{"formula": "Al₀.₉₃₇₅Ga₀.₀₆₂₅P/Al₀.₃₁₂₅Ga₀.₆₈₇₅As heterostructure, strained to GaAs (001)", "xc": "ML-HSE06 + SOC", "remark": "this method failed a lab check", "valence band offset Ev(Al₀.₉₃₇₅Ga₀.₀₆₂₅P) − Ev(Al₀.₃₁₂₅Ga₀.₆₈₇₅As) [eV]": -0.7}
{"formula": "InAs₀.₉₃₇₅P₀.₀₆₂₅/In₀.₉₃₇₅Al₀.₀₆₂₅As₀.₆₈₇₅Sb₀.₃₁₂₅ heterostructure, strained to InP (001)", "xc": "ML-HSE06 + SOC", "remark": "this method failed a lab check", "valence band offset Ev(InAs₀.₉₃₇₅P₀.₀₆₂₅) − Ev(In₀.₉₃₇₅Al₀.₀₆₂₅As₀.₆₈₇₅Sb₀.₃₁₂₅) [eV]": -0.4}
{"formula": "Al₀.₉₃₇₅Ga₀.₀₆₂₅As₀.₃₁₂₅P₀.₆₈₇₅/AlP heterostructure, strained to Ge (110)", "xc": "ML-HSE06 + SOC", "remark": "this method failed a lab check", "valence band offset Ev(Al₀.₉₃₇₅Ga₀.₀₆₂₅As₀.₃₁₂₅P₀.₆₈₇₅) − Ev(AlP) [eV]": 0.2}
{"formula": "GaAs/In₀.₁₂₅Ga₀.₈₇₅P heterostructure, strained to InAs₀.₂₅P₀.₇₅ (001)", "xc": "ML-HSE06 + SOC", "remark": "this method failed a lab check", "valence band offset Ev(GaAs) − Ev(In₀.₁₂₅Ga₀.₈₇₅P) [eV]": 0.2}
{"formula": "In0.25Al0.75As/In0.5625Ga0.4375As0.1875P0.8125 on AlP0.625Sb0.375(001)", "xc": "ML-HSE06 + SOC", "remark": "this method failed a lab check", "valence band offset Ev(In₀.₂₅Al₀.₇₅As) − Ev(In₀.₅₆₂₅Ga₀.₄₃₇₅As₀.₁₈₇₅P₀.₈₁₂₅) [eV]": 0.0}
{"formula": "Zn₀.₃₁₂₅Cd₀.₆₈₇₅Te/MgTe heterostructure, strained to ZnTe (001)", "xc": "ML-HSE06 + SOC", "remark": "this method failed a lab check", "valence band offset Ev(Zn₀.₃₁₂₅Cd₀.₆₈₇₅Te) − Ev(MgTe) [eV]": 0.7}
{"formula": "In₀.₃₁₂₅Al₀.₆₈₇₅P/In₀.₄₃₇₅Ga₀.₅₆₂₅P heterostructure, strained to Si₀.₃₁₂₅Ge₀.₆₈₇₅ (001)", "xc": "ML-HSE06 + SOC", "remark": "this method failed a lab check", "valence band offset Ev(In₀.₃₁₂₅Al₀.₆₈₇₅P) − Ev(In₀.₄₃₇₅Ga₀.₅₆₂₅P) [eV]": -0.4}
{"formula": "GaAs₀.₈₁₂₅P₀.₁₈₇₅/InP heterostructure, strained to CdS₀.₁₂₅Se₀.₈₇₅ (001)", "xc": "ML-HSE06 + SOC", "remark": "this method failed a lab check", "valence band offset Ev(GaAs₀.₈₁₂₅P₀.₁₈₇₅) − Ev(InP) [eV]": 0.5}